Surrogate-model predictions

| Formula | Symmetry | System | Method | Remark | Result |
|---|---|---|---|---|---|
| cubic ZnTe | - | Sn–Cr complex (Sn(Zn)–Cr(i)) | ML-hybrid DFT (HSE06) | shallow levels aren't counted | (1+/0) CTL above the VBM 0.96 eV |
| monoclinic Ga2O3 | - | As–Sb complex (As(Ga)–Sb(Ga)) | estimated hybrid DFT (HSE06) | shallow levels aren't counted | (4+/2+) CTL above the VBM 2.11 eV |
| monoclinic HfO2 | P2_1/c | P–Sc complex (P(Hf)–Sc(Hf)) | estimated hybrid DFT (HSE06) | shallow levels aren't counted | (1+/0) CTL above the VBM 0.59 eV |
| beta-SiC | - | In–Zn complex (In(C)–Zn(C)) | ML-predicted hybrid DFT (HSE06) | shallow levels aren't counted | (1−/2−) CTL above the VBM 2.06 eV |
| ordered Hf0.5Zr0.5O2 | Pc | Sc–W complex (Sc(Hf)–W(Hf)), compositionally ordered alloy | ML-predicted hybrid DFT (HSE06) | shallow levels aren't counted | (2+/1+) CTL above the VBM 0.42 eV |
| ZrSiO4 | I4_1/amd | Al–Ta complex (Al(Si)–Ta(Zr)) | surrogate hybrid DFT (HSE06) | shallow levels aren't counted | (1−/2−) CTL above the VBM 6.16 eV |
| wurtzite GaN | P63mc | W on Ga's site next to interstitial H | estimated hybrid DFT (HSE06) | shallow levels aren't counted | (2+/1+) CTL above the VBM 1.92 eV |
| wurtzite AlN | P63mc | S on N's site next to interstitial Na | ML-hybrid DFT (HSE06) | shallow levels aren't counted | (1+/0) CTL above the VBM 4.81 eV |